Calculated results with some random noise added

With approximate HSE06, we obtain for a Ga atom occupying an Al site paired with Ti in place of one Al atom in α-Al2O3 a charge transition level (0/-1) below the conduction band minimum of 1.97 eV.